BaLaNbO<sub>5</sub> (P-1, #2), missing O atom | ML-r2SCAN with HSE06 band edges (remark: further charges may be stable) | transition level above valence band (+1/0): 4.08 eV
LuAlTe3 (P63/mmc) | ML-PBE0 | predicted band gap: 1.58 eV
(100)-oriented Ca<sub>6</sub>PtAg<sub>5</sub> surface (Cmmm, #65) | ML-RPBE | adsorption energy of CO by RPBE: -0.77 eV
hexagonal K<sub>3</sub>P(10-10)/cubic SiGe(110) heterointerface | ML-r2SCAN+rVV10 with HSE06 band edges | valence offset (film less substrate): -0.23 eV